BaCeGaNd₅PtZn₆ (space group Amm2, no. 38) by ML-DFT-r2SCAN => lowest plasma frequency 1.76 eV
Au₃Hf₃S₈ (space group R3̄m, no. 166) by ML-DFT-r2SCAN => lowest plasma frequency 1.46 eV
Ga₄LiNi₃ (space group R3̄m, no. 166) by ML-DFT-r2SCAN => lowest plasma frequency 5.74 eV
NbPtSc₆ (space group C2/m, no. 12) by ML-DFT-r2SCAN => lowest plasma frequency 1.60 eV
Au₄La₃Y (space group R3̄m, no. 166) by ML-DFT-r2SCAN => lowest plasma frequency 4.17 eV
Ag₂CrGa₂MoSi₂ (space group I4̄m2, no. 119) by ML-DFT-r2SCAN => lowest plasma frequency 1.85 eV
AuCaInY (space group P4mm, no. 99) by ML-DFT-r2SCAN => lowest plasma frequency 3.95 eV
InNi₂Tb₂ (space group P4/mbm, no. 127) by ML-DFT-r2SCAN => lowest plasma frequency 3.38 eV
AlCo₆Ta₅ (space group Immm, no. 71) by ML-DFT-r2SCAN => lowest plasma frequency 2.26 eV
Mo₃NbTa₄ (space group Pmmm, no. 47) by ML-DFT-r2SCAN => lowest plasma frequency 6.19 eV
Ca₄Zr₃ (space group I4/mmm, no. 139) by ML-DFT-r2SCAN => lowest plasma frequency 1.38 eV
AuBi₂In₆ (space group P2/m, no. 10) by ML-r²SCAN+rVV10 => lowest plasma frequency 3.95 eV
Zr2PtCu (space group Amm2) by ML-DFT-r2SCAN => lowest plasma frequency 2.90 eV
Sr3Mg2Sn3 (space group Cmcm) by ML-DFT-r2SCAN => lowest plasma frequency 0.60 eV
RhS₃Y₄ (space group Cmmm, no. 65) by ML-DFT-r2SCAN => lowest plasma frequency 2.65 eV
IrRh₈Zn₂ (space group C2/m, no. 12) by ML-DFT-r2SCAN => lowest plasma frequency 2.87 eV
MnNbRh7 (space group I4/m) by ML-DFT-r2SCAN => lowest plasma frequency 3.15 eV
Ce₆O₁₂Y (space group R3̄, no. 148) by ML-DFT-r2SCAN => lowest plasma frequency 0.16 eV
Zr15In2Co2SnSb6 (space group Cm) by ML-DFT-r2SCAN => lowest plasma frequency 1.37 eV
B₂Fe₅Sc₂Si (space group P4/mbm, no. 127) by ML-DFT-r2SCAN => lowest plasma frequency 1.88 eV
Ca₃Ge₄Lu₂ (space group P2₁/c, no. 14) by ML-DFT-r2SCAN => lowest plasma frequency 1.17 eV
Fe5Bi4 (space group I4/m) by ML-DFT-r2SCAN => lowest plasma frequency 3.49 eV
BaCu₄La (space group Pmmm, no. 47) by ML-DFT-r2SCAN => lowest plasma frequency 3.52 eV
Nb₂PdV₃ (space group R3̄m, no. 166) by ML-DFT-r2SCAN => lowest plasma frequency 3.22 eV